Estimates, from a fitted model

For each compound: ML-estimated fundamental band gap [electronvolts]; ML-estimated average atomic volume [Å³]; ML-estimated Debye temperature θ_D [K]; ML-estimated microhardness [HV]; ML-estimated melting point T_m [kelvin]
Cd₆As₇: 0.58 23.8 204 220 910
Hf₀.₈V₀.₂S₃: 1.43 21.1 238 320 1300
Cd₀.₃Ga₀.₇Sb₀.₈Te₀.₂: 0.72 29.7 226 310 960
In₀.₃Al₀.₇P₂H₁₈C₆Cl₃: 4.37 11.88 237 120 340
CuInS₈Sc₄: 1.63 20.7 341 430 1700
K₃Sm(SbS₄)₂: 2.08 28.5 193 120 980
La₂Ga₀.₃₃Sb₀.₈As₀.₂S₅: 1.94 24.1 262 260 1400
Cd2Ba2SSe2Te: 2.12 30.5 187 180 1400
Ge₀.₃₄Sn₀.₆₆S: 1.29 23.2 234 100 960
Mg₂Cr₀.₄Bi₀.₆AsO₆: 2.91 12.29 452 597 1500
ZrAgFeS4 (Imma): 0.97 20.3 261 270 1300
LiBiPd₂O₃.₉₅S₀.₀₅ (P4/nmm, No. 129): 1.31 13.03 297 430 1300
MgCd₂Hg₂Te₅: 0.95 33.3 149 79 1100
Cd₃S₉Bi₄: 1.30 24.2 201 140 1100
MnPbSe₂O₈: 3.35 13.84 283 250 990
In1.6Al0.4MgS4: 2.86 21.6 298 330 1400